Predictions of a model fitted to DFT (not calculations)

Crystal	Method	Remark	W$_{sep}$ [J/m^2]
P42/mnm CrO2(100) on R-3m B6P(10-11)	ML-r2SCAN+rVV10	this method failed a lab check	3.4
Fd-3m HfMo2(111) on P-6m2 WC(10-10)	ML-r2SCAN+rVV10	this method failed a lab check	5.8
NbAu$_{2}$(11$\bar{2}$0) (P6/mmm)/CuS$_{2}$(100) (Pa$\bar{3}$) interface	ML-r2SCAN+rVV10	this method failed a lab check	2.3
La$_{2}$SiO$_{5}$(010) (P2$_{1}$/c)/HfN(100) (Fm$\bar{3}$m) interface	ML-r2SCAN+rVV10	this method failed a lab check	1.3